Surrogate-model predictions

wurtzite gallium mononitride, Te–vacancy pair moving on the N sublattice, charge state +2 by estimated r2SCAN meta-GGA => migration barrier 4.34 eV
wurtzite aluminium nitride, Sc incorporated on the Al sublattice next to interstitial Na by surrogate HSE06 hybrid DFT => binding energy (positive if they attract) (Sc_Al(0) + Na_i(-1) → Sc_Al–Na_i(-1)) 0.84 eV
wurtzite beryllium monoxide (P6_3mc), Nb incorporated on the Be sublattice next to Zr incorporated on the Be sublattice by ML-estimated HSE06 hybrid DFT => binding energy (positive if they attract) (between neutral defects) 2.01 eV
hafnium(IV) oxide (Pca2_1), Sc incorporated on the Hf sublattice next to interstitial Fe by ML-HSE06 hybrid DFT => binding energy (positive if they attract) (Fermi level at the conduction band's bottom) 0.01 eV
beta-gallium sesquioxide, interstitial H next to interstitial N by ML-HSE06 hybrid DFT (remark: shallow levels aren't counted) => transition level below conduction band (+3/+2) 3.3 eV
m-zirconium(IV) oxide, Ca incorporated on the Zr sublattice next to In incorporated on the Zr sublattice by estimated HSE06 hybrid DFT => binding energy (positive if they attract) (between neutral defects) 0.82 eV
wurtzite ZnO (P63mc), Y on Zn's site next to interstitial Fe by ML-HSE06 hybrid DFT => binding energy (positive if they attract) (between neutral defects) 0.08 eV
4H-carborundum, Ta_i diffusion, charge state +2 by surrogate r2SCAN meta-GGA => migration barrier 2.3 eV
zinc-blende gallium monoarsenide (F-43m), Re incorporated on the Ga sublattice next to interstitial Li by estimated HSE06 hybrid DFT (remark: shallow levels aren't counted) => transition level above valence band (+2/+1) 0.28 eV
diamond cubic Si (Fd-3m), interstitial Co next to interstitial Cu by ML-predicted HSE06 hybrid DFT (remark: shallow levels aren't counted) => transition level below conduction band (+1/0) 0.4 eV
alpha-quartz silicon(IV) oxide, Al incorporated on the Si sublattice next to Re incorporated on the Si sublattice by ML-predicted HSE06 hybrid DFT => binding energy (positive if they attract) (Fermi level at the valence band's top) 0.77 eV
2H-WS2 (P63/mmc), Se on S's site next to interstitial Co by estimated HSE06 hybrid DFT => binding energy (positive if they attract) (Se_S(0) + Co_i(0) → Se_S–Co_i(0)) -0.07 eV